Approximate values from a learned model for real and hypothetical materials (not first-principles results)

* melt-quenched amorphous Al₀.₉₆Zn₀.₀₄O₁.₄₈: ML-r²SCAN with HSE06's shift (remark: a learned potential made the glass; this method failed a lab check) predicted Tauc gap 5.25 eV